Machine-learning estimates, not calculations

When the GaP(110)/RbCl(110) interface is calculated with surrogate r2SCAN+rVV10, the work of separation is 0.29 J/m^2. We ran surrogate r2SCAN+rVV10 on the CuTe(001)/YScO3(100) interface (remark: this method failed a lab check: work of separation) and found that its work of separation is 0.39 J/m^2. When the LaSn3(110)/ThOSe(001) interface is calculated with surrogate r2SCAN+rVV10 (remark: this method failed a lab check: work of separation), the work of separation is 0.76 J/m^2. We ran surrogate r2SCAN+rVV10 on Pm-3m LiTl(110) on C2/c Cu6Sn5(100) and found that its work of separation is 1.31 J/m^2.